Surrogate-model predictions

Within ML-r2SCAN+rVV10, an Er(10-10) [P6_3/mmc]/NdTe(100) [Fm-3m] junction is found to have a separation work of 1.52 J/m2.
a LaNi2(111) [Fd-3m]/Pd4Se(100) [P-42_1c] junction was studied in ML-r2SCAN+rVV10, where its separation work equals 3.71 J/m2.